Machine-learning estimates, not calculations

With ML-estimated HSE06, we obtain for a complex of the vanadium interstitial and an As-on-Ga substitution in InGaZnO4 [P2/m, no. 10] (ordered arrangement of the alloy atoms) (remark: shallow levels aren't counted) a (4+/3+) thermodynamic transition level above the valence band edge of 1.78 eV.
With ML-estimated HSE06, we obtain for a Co–F defect pair (Co_i–F_O) in cassiterite (SnO2) an association energy for p-type limit, EF = Ev (> 0 is attractive) of -1.09 eV.